Rough figures, taken from calculations and perturbed at random

We ran approximate HSE06 on Al substituting for Hf complexed with La substituting for Hf in monoclinic hafnia and found that its binding energy (positive if they attract) (Fermi level at the conduction band's bottom) is 0.68 eV.

When N substituting for O complexed with Sn substituting for In in IGZO in P2/m, monoclinic (compositionally ordered alloy) is calculated with approximate HSE06, the binding energy (positive if they attract) (between neutral defects) is 1.2 eV.

When Ge substituting for Si complexed with F at an interstitial site in α-quartz silicon dioxide in P3₂21, trigonal is calculated with approximate HSE06 (remark: Ge_Si–F_i can rearrange into a lower defect; F_i can rearrange into a lower defect), the binding energy (positive if they attract) (between neutral defects) is -0.02 eV.

When Sc on Zr's site next to interstitial F in monoclinic ZrO2 in P21/c is calculated with approximate HSE06 (remark: Sc_Zr–F_i(0) can rearrange into a lower defect; the host may rearrange around Sc_Zr–F_i(0); Sc_Zr–F_i can rearrange into a lower defect; the host may rearrange around F_i(0); F_i can rearrange into a lower defect), the binding energy (positive if they attract) (between neutral defects) is 0.39 eV.

When S substituting for N complexed with Si substituting for B in boron nitride in F-43m, cubic is calculated with approximate HSE06, the binding energy (positive if they attract) (S_N(+1) + Si_B(-1) → S_N–Si_B(0)) is 0.16 eV.

We ran approximate HSE06 on Hf substituting for Al complexed with Zn substituting for Al in aluminum nitride and found that its binding energy (positive if they attract) (Hf_Al(0) + Zn_Al(-1) → Hf_Al–Zn_Al(-1)) is -0.18 eV.

When a substitutional Al dopant complexed with Fe at an interstitial site in silicon is calculated with approximate HSE06, the binding energy (positive if they attract) (Fermi level at the conduction band's bottom) is 0.12 eV.

We ran approximate HSE06 on F on O's site next to N on O's site in HfSiO4 in I41/amd (remark: F_O–N_O(+5) may not be converged; the host may rearrange around F_O–N_O(+5)) and found that its binding energy (positive if they attract) (F_O(+1) + N_O(+4) → F_O–N_O(+5)) is -1.41 eV.

We ran approximate HSE06 on B substituting for C complexed with Mg substituting for Si in 4H-silicon carbide (remark: B_C–Mg_Si(+3) can rearrange into a lower defect; B_C–Mg_Si can rearrange into a lower defect) and found that its binding energy (positive if they attract) (B_C(+1) + Mg_Si(+1) + h⁺ → B_C–Mg_Si(+3)) is 2.73 eV.

We ran approximate HSE06 on F substituting for O complexed with an O vacancy defect in beta-gallium(III) oxide in C2/m, monoclinic and found that its binding energy (positive if they attract) (between neutral defects) is 0.48 eV.

When La substituting for Al complexed with Mg substituting for Al in corundum (aluminum oxide) is calculated with approximate HSE06, the binding energy (positive if they attract) (La_Al(+2) + Mg_Al(0) → La_Al–Mg_Al(+2)) is 0.44 eV.

We ran approximate HSE06 on F substituting for O complexed with Sn substituting for In in bixbyite indium(III) oxide in Ia-3, cubic and found that its binding energy (positive if they attract) (F_O(+1) + Sn_In(+1) → F_O–Sn_In(+2)) is -0.63 eV.

We ran approximate HSE06 on W substituting for Hf complexed with a Zr vacancy defect in HZO in Pc, monoclinic (compositionally ordered alloy) (remark: a level of W_Hf–v_Zr may be missing) and found that its transition level above valence band (-2/-3) is 4.08 eV.

We ran approximate HSE06 on Hf substituting for Y complexed with an O vacancy defect in bixbyite yttria and found that its binding energy (positive if they attract) (Hf_Y(-1) + v_O(-1) → Hf_Y–v_O(-2)) is 0.22 eV.